ML-HSEsol predicts that BiIrMoS3Te in Pm has a ΔH_f of -0.5 eV per atom.

ML-r2SCAN+rVV10 predicts that a (110)-oriented surface of magnesium titanium oxide MgTiO2 in P4/mmm has an E_surf of 1.3 J m-2.

an ML model of a dielectric-dependent hybrid+SOC gives the β-Al0.75In0.5Ga0.75O3–β-Al1.25In0.5Ga0.25O3 heterointerface on a (−201) β-Al2O3 substrate (remark: this method failed a lab check) a VBM of β-Al0.75In0.5Ga0.75O3 relative to β-Al1.25In0.5Ga0.25O3 of 0.2 eV.

ML-r2SCAN+rVV10 gives cubic BP(100) covered by cubic BaTe(100) (remark: this method failed a lab check) an interface separation energy of 0.9 J m-2.